These calculated values have been blurred a little, so none is exact.

Approximate r2SCAN meta-GGA | Ag(Zn)-F(O) in B4 ZnO | transition level above valence band (+1/0) | about 0.0 eV
What does approximate r2SCAN+rVV10 with HSE06 band edges give for the hole barrier from the lower sheet into the upper of a bilayer with GeI2 on top of BiClTe (remark: this method failed a lab check: barrier for holes)? 0.3 eV.
Result for As(Si)-Mg(Si) in α-quartz SiO2 (P3221, No. 154) (remark: the host may rearrange around As_Si–Mg_Si(+2); the host may rearrange around As_Si–Mg_Si(+1)), approximate PBE0 level, transition level above valence band (+2/+1): 0.92 eV.
For Ta migration by the vacancy mechanism in TiO2 (I41/amd, anatase, on Ti's site, paired with a vacancy of Ti, charge -3) (remark: The r2SCAN search in 96 sites also met a path whose top is at only about 2.3 eV), the upper bound on the migration barrier (in all three dimensions) at the approximate r2SCAN meta-GGA level of theory is 3.02 eV.
Q: What is the approximate r2SCAN (VASP, relaxed) shift of the electron barrier for Si0.5Ge0.5 contacted by amorphous Ti0.50(Si,Ge)0.50 (wide sample 1) with S in place of Ge at site 8 of plane 3 (neighboring atoms: 3 Ge, 1 Si)? A: -0.6 eV.
What does approximate r2SCAN+rVV10 with HSE06 band edges give for the conduction offset (film less substrate) of Pnma SrCaGe(101) on Pbcn BiVO4(001)? 0.39 eV.
The short answer is that the approximate r2SCAN+rVV10 with HSE06 band edges conduction offset (film less substrate) for I4/mmm Ca4As2O(001) on Pm-3m Mg3NF3(100) is about -1.44 eV.
At the approximate r2SCAN meta-GGA level, the transition level above valence band (+2/0) for Zn(Ga)-Ga(i) in wurtzite GaN (remark: Zn_Ga–Ga_i(+2) has rearranged away from the named sites; Zn_Ga–Ga_i(0) has rearranged away from the named sites) is 2.90 eV.
Approximate dielectric-dependent hybrid + spin-orbit coupling predicts the hole barrier from the first layer into the second for the β-AlInxGa1−xO3 (x = 0.25)/β-(InxGa1−x)2O3 (x = 0.125) heterojunction, coherently strained to (001)-oriented β-Ga2O3 (remark: this method failed a lab check: barrier for holes) to be -0.1 eV.
